* Zr3La2AcBa3N9 (P-42m), V(La) center: ML-DD-RSH-CAM (remark: further charges may be stable) transition level above valence band (+1/0) 1.05 eV
* silver bismuth sulfide (I41/amd), Cd(Ag) center: ML-DD-RSH-CAM (remark: further charges may be stable) transition level above valence band (+1/0) 0.70 eV
* ordered AgInSe0.5S1.5 (C2), P(Se) center: ML-r2SCAN+rVV10 with HSE06 band edges (remark: further charges may be stable) transition level above valence band (+1/0) 0.10 eV
* strontium gallate (P21/c), Si(Ga) center: ML-r2SCAN with HSE06 band edges (remark: further charges may be stable) transition level above valence band (+1/0) 4.79 eV